Surrogate-model predictions

{"compound": "cadmium telluride", "system": "migration of the W interstitial, q=+1", "method": "ML-estimated HSE06 hybrid DFT", "migration barrier [eV]": 0.93}
{"compound": "IGZO", "space_group": "#10", "system": "complex formed by O-site Si and Zn-site Fe, ordered alloy structure", "method": "surrogate HSE06 hybrid DFT", "remark": "shallow levels aren't counted", "(2+/1+) CTL above the VBM [eV]": 1.77}
{"compound": "baddeleyite-type hafnium oxide", "system": "complex formed by Hf-site W and Hf-site Cu", "method": "ML-estimated HSE06 hybrid DFT", "remark": "shallow levels aren't counted", "(1+/0) CTL above the VBM [eV]": 1.45}
{"compound": "AlAs", "space_group": "F-43m", "system": "C migration by the interstitial mechanism, zinc-blende, charge +2", "method": "ML-estimated r2SCAN meta-GGA", "migration barrier [eV]": 0.9}
{"compound": "monoclinic gallium oxide", "system": "complex formed by a Be interstitial and Ga-site Ti", "method": "surrogate HSE06 hybrid DFT", "remark": "shallow levels aren't counted", "(3+/2+) CTL above the VBM [eV]": 2.74}
{"compound": "fluorite-type calcium fluoride", "system": "migration of the Pt interstitial, q=+2", "method": "surrogate r2SCAN meta-GGA", "migration barrier [eV]": 2}
{"compound": "GeO2", "space_group": "P3121", "system": "Se migration by the interstitial mechanism, α-quartz, charge +2", "method": "estimated r2SCAN meta-GGA", "migration barrier [eV]": 0.89}
{"compound": "rutile SnO2", "space_group": "P42/mnm", "system": "Mg on Sn's site next to interstitial H", "method": "estimated HSE06 hybrid DFT", "remark": "shallow levels aren't counted", "(1+/0) CTL above the VBM [eV]": 0.65}
{"compound": "bixbyite scandium oxide", "system": "Va_{Sc}-mediated Cd_{Sc} diffusion, q=-4", "method": "ML-HSE06 hybrid DFT", "migration barrier [eV]": 2.35}
{"compound": "hexagonal La2O3", "space_group": "P-3m1", "system": "vacancy of O next to interstitial vanadium (V, which isn't a vacancy)", "method": "ML-HSE06 hybrid DFT", "remark": "shallow levels aren't counted", "(4+/3+) CTL above the VBM [eV]": 2.83}
{"compound": "alpha-Al2O3", "space_group": "R-3c", "system": "Te on O's site next to a vacancy of O", "method": "ML-predicted HSE06 hybrid DFT", "remark": "shallow levels aren't counted", "(3+/2+) CTL above the VBM [eV]": 1.16}
{"compound": "gallium nitride", "system": "migration of the O interstitial, q=-2", "method": "ML-estimated HSE06 hybrid DFT", "migration barrier [eV]": 2.11}